Surrogate-model predictions for known or invented materials (not first-principles results).

[ML-r²SCAN+rVV10 with HSE06 band edges] Co(0001) on SrO(001) (rock salt structure): electron Schottky barrier = 2.3 eV
[ML-r²SCAN] Au3WB7 (P2_1/c, #14), interchange of one W atom and one Au atom, charge: 0: defect formation energy E_form of a closely spaced antisite pair = 2.9 eV
[ML-r²SCAN] Ti2TaC (C2/m): enthalpy of formation = -0.5 eV/atom
[ML-r²SCAN] interface between Ni5Ga3 and 4H-SiC(0001): interface energy = 1.4 J/m2
[ML-r²SCAN] Sr2Pt4AgBi3 (P-4m2, #115): enthalpy of formation = -0.5 eV/atom
[ML-r²SCAN] crystalline HfRe on top of a-Al2O3, with 2 interfacial O atoms per nm² (remark: a learned potential made the glass; this method failed a lab check): WF_eff = 3.8 eV
[ML-r²SCAN+rVV10] amorphous Ga25Ge48Sn27 (remark: a learned potential made the glass): Young's modulus E = 70 GPa
[ML-r²SCAN] amorphous Co74P18Ta8 (remark: a learned potential made the glass): mass density = 9.3 g cm⁻³
[ML-r²SCAN+D3] amorphous S24Sb26Se25Te25 (remark: a learned potential made the glass): per-atom formation energy = -0.1 eV/atom
[ML-r²SCAN+rVV10 with HSE06 band edges] ScPSe3S (P-1, #2), selenium-site cobalt (remark: further charges may be stable): ε(0/−1) − E_v = 1.4 eV
[ML-r²SCAN] Sr2RhAgC (P4/mmm, #123): intrinsic resistivity at 300 K = 14 μΩ-cm
[ML-r²SCAN+rVV10] (010)-oriented Y2Zr3Ti6Si7 surface (Pnma, #62): work function Φ = 4.5 eV
[ML-r²SCAN] MgPt3O6 (Cmmm, #65) (remark: without LO-TO splitting): highest Γ-point phonon frequency = 744 cm^-1
[ML-RPBE] (0001)-oriented Ca2Zn15Ga2 surface (R-3m, #166): E_ads of CO (RPBE) = -0.5 eV
[ML-HSE06] TiNiIr (P63/mmc): estimated E_g = 0.0 eV
[ML-r²SCAN+rVV10] trigonal La2O2S(0001) on a rhombohedral NaTmS2(0001) substrate (remark: this method failed a lab check): interface separation energy = 0.5 J/m2
[ML-r²SCAN+rVV10 with HSE06 band edges] Im-3m V(100) on I41/a BaMoO4(101) (remark: this method failed a lab check): electron Schottky barrier = 0.5 eV
[ML-r²SCAN] (150)-oriented Ag2ZnAl2Sn4 surface (Cmmm, #65): adsorption energy of NH3 calculated with the r²SCAN functional = -0.8 eV
[ML-r²SCAN] Sc5Mg2Hf (I4/mmm), (103) surface: work function Φ = 3.4 eV
[ML-r²SCAN+rVV10] MoH12C2N6O4 (P-1, #2), temperature: 300: κ_L (avg., isotopically pure, 300 K, r2SCAN-BTE) = 1.8 W m-1 K-1
[ML-r²SCAN+U] Mg2VO(SbO4)2 (I4cm, #108): m_e* = 1.2 m0
[ML-r²SCAN+rVV10] Rb3FeNiSe2S2 (Pnma, #62), at 300 K: lattice thermal conductivity κ_l in the absence of isotopic disorder = 0.8 W m-1 K-1
[ML-r²SCAN+rVV10] Al3Sc(111) on ZrO2(100) (polar orthorhombic hafnia structure) (remark: this method failed a lab check): work of interfacial separation per unit area = 1.5 J/m2
[ML-r²SCAN+U and HSE06] K3Mo2O8 (P-6): static dielectric constant κ = 7
[ML-HSE06] BaIn2ZrN4 (I-42m), (001) surface, from the bulk band edges: IP = 3.6 eV
[ML-HSE06] BaSm2Mo4O16 (C2/c, #15) (remark: 4f levels left out): estimated E_g = 4.9 eV
[ML-GW (G0W0 from r²SCAN)] CuGaF5 (Immm, #71): estimated E_g = 5.0 eV
[ML-r²SCAN+rVV10] CsCa2Cl5 (P-1, #2): effective mass of holes = 6 m0
[ML-r²SCAN+rVV10] (001)-oriented CaCdZn2Te4 surface (I-42m, #121): surface energy γ = 0.4 J/m2
[an ML model of the study of adsorption in HSE06+D4 (starting from r²SCAN's structures)] (101)-oriented ScMo2Ga4 surface (I4/mmm, #139): Cl* adsorption energy ΔE_ads (hybrid DFT, HSE06+D4) = -1.8 eV
[ML-r²SCAN] (001)-oriented Zn3As3Ru2SN6O12 surface (P2_1, #4), from the bulk band edges: IP = 6.3 eV
[ML-r²SCAN+rVV10] (100)-oriented ordered MgSn0.5Ge0.5P2 surface (I-4, #82): surface energy γ = 1.0 J/m2